Surrogate-model predictions

| formula | symmetry | system | method | remark | result |
|---|---|---|---|---|---|
| monoclinic HfO2 | - | single Ni interstitial immediately neighbouring an interstitial N atom | ML-HSE06 | - | pair binding energy at total charge +5 -1.01 eV |
| SiC | P63mc | I in interstitial configuration in charge state -1, 4H | estimated r2SCAN | - | kinetic barrier to long-range diffusion 1.28 eV |
| AlN | - | Ti interstitial in charge state +4, wurtzite | ML-estimated r2SCAN | - | migration barrier 2.23 eV |
| alpha-quartz SiO2 | - | complex of I on the O sublattice and the Ga-on-Si substitution at nearest-neighbour separation | ML-estimated HSE06 | shallow levels aren't counted | charge transition level (+1/0) below the conduction band minimum 5.82 eV |